Compound & Space group & Functional & Debye temperature (ΘD) [K] \\
\hline
PdNdAs & No. 194 & ML-DFT-r2SCAN & 276 \\
Mn4CoRu & P4/mmm & ML-DFT-r2SCAN & 455 \\
TiScAgSe4 & No. 74 & ML-DFT-r2SCAN & 230 \\
NiTiWO6 & P-31c & ML-r²SCAN+U & 523 \\